Calculated results with some random noise added

crystal	symmetry	case	method	remark	result
ferroelectric orthorhombic HfO2	-	vacant O site next to a V_O vacancy	approximate HSE06	-	ε(+2/+1) above the valence band maximum 3.99 eV
β-Ga2O3	-	Mg_Ga-V_Ga pair	approximate HSE06	Mg_Ga–v_Ga(+2) can rearrange into a lower defect; the host may rearrange around Mg_Ga–v_Ga(+2); Mg_Ga–v_Ga can rearrange into a lower defect; v_Ga(+1) can rearrange into a lower defect; the host may rearrange around v_Ga(+1); v_Ga can rearrange into a lower defect	complex binding energy for total charge +2 0.65 eV
m-ZrO2	-	Nb_Zr-Y_Zr complex	approximate HSE06	-	complex binding energy with E_F at the conduction band's bottom -0.26 eV
cubic diamond (C)	-	Sn at a site normally held by C next to N occupying one C site	approximate HSE06	-	(+1/0) level measured from the valence band maximum 3.5 eV
alpha-Al2O3	-	Ca_Al-Zn_Al complex	approximate HSE06	the host may rearrange around Ca_Al–Zn_Al(+2)	association energy for Ca_Al(+1) + Zn_Al(+1) → Ca_Al–Zn_Al(+2) 0.71 eV
4H-SiC	P63mc	nearest-neighbor pair of a N_i interstitial and N at a C site	approximate HSE06	N_i can rearrange into a lower defect	binding energy (positive if they attract) (N_C(+1) + N_i(+1) → N_C–N_i(+2)) -0.16 eV
bulk 2H-MoS2	-	H interstitial paired with the Cl-on-S substitution at nearest-neighbour distance	approximate HSE06	-	ε(0/-1) − E_V 1.19 eV
beta-Si3N4	P63/m	nearest-neighbor pair of Hf at a Si site and B replacing a Si atom	approximate HSE06	-	energy of the 0/-1 transition above the valence band top 0.22 eV